The following values are all machine-learning estimates of the named functional's results, rather than calculations or measurements. Some random noise has been added.

The binding energy (positive if they attract) (between neutral defects) obtained with surrogate HSE06 for a N monovacancy neighboring Cd substituting for B in c-BN is 7.93 eV.
For a defect pair of Pd replacing Si and the Hf interstitial in zinc-blende Si0.5Ge0.5 (an ordered alloy), the pairing energy (energy released on pairing) for neutral defects expected from surrogate HSE06 is 2.60 eV.
We consider the Ni-W pair (Ni_{i}–W_{i}) in cuprite Cu2O, for which the surrogate HSE06 complex binding energy for neutral defects (energy cost of separating the pair) is about 2.27 eV.
For a film of Sc(0001) on ζ-Fe2N-structured W2C(111) with 8.8 atoms of P per square nanometre at the interface (remark: this method has passed no lab check, and failed one on pairs that react), we find the surrogate r2SCAN+rVV10 relaxed interfacial work of separation to be 3.3 J/m2.
Density functional theory with surrogate HSE06 puts the binding energy E$_{b}$ (energy cost of separating the pair) for neutral pair from neutral constituents for the Re$_{\mathrm{Si}}$–Cr$_{\mathrm{Ge}}$ pair in zinc-blende SiGe (ordered alloy structure) at 1.3 eV.
For W on Ga's site next to interstitial Co in zinc-blende GaAs (F-43m), the pairing energy (neutral defects, positive if bound) at the surrogate HSE06 level of theory is 1.30 eV.
We report the surrogate HSE06 pair binding energy (isolated defects minus complex) for neutral defects for the (Ni$_{\mathrm{i}}$ + Zn$_{\mathrm{i}}$) complex in cubic scandia (Ia-3) as 0.74 eV.
The table lists the surrogate HSE06 binding energy of the complex (> 0 is attractive) for neutral pair from neutral constituents for a defect pair of Au incorporated on the Ge sublattice and interstitial Hf in zinc-blende Si0.5Ge0.5 (chemically ordered alloy) as 1.85 eV.
With surrogate HSE06, the binding energy (positive if they attract) (between neutral defects) for Se on S's site next to interstitial Sc in 2H-WS2 (P63/mmc) is about 0.16 eV.
The surrogate r2SCAN data give the segregation energy for an extra Au atom between lattice sites at the junction of Pt and SiGe(110) (remark: an idealized interface) as about -2.8 eV.
For the Mg-Ni pair (Mg(Ga)–Ni(Ga)) in zinc blende gallium antimonide, the surrogate HSE06 pairing energy (neutral defects, isolated defects minus complex) is 0.23 eV.
Density functional theory with surrogate r2SCAN puts the best-site segregation energy for amorphous Hf0.7Ga0.3O1.85 on SiGe3(001) with an interstitial S atom at the interface (remark: an idealized interface; a learned potential made the glass) at -1.4 eV.
If you need the pair binding energy (positive means attraction) for neutral pair from neutral constituents for a nearest-neighbor Pd<sub>i</sub>–N<sub>As</sub> pair in zincblende gallium monoarsenide, surrogate HSE06 gives 0.4 eV.
Estimated work of separation for TiN(001) on caesium chloride-structured RuSi(110) with 5.6 atoms of Mn per square nanometre trapped beneath the film (remark: this method has passed no lab check, and failed one on pairs that react) (surrogate r2SCAN+rVV10): about 2.8 J/m2.
In this work, the binding energy (positive if they attract) (between neutral defects) for the Ti_i–O_Ge complex in α-Ge at the surrogate HSE06 level is 2.81 eV.
The segregation energy (best interface site versus semiconductor bulk, negative values favour pile-up) obtained with surrogate r2SCAN for one Ru atom in an interstitial position at the interface between SrSi and Si(110) (remark: an idealized interface) is about -1.6 eV.
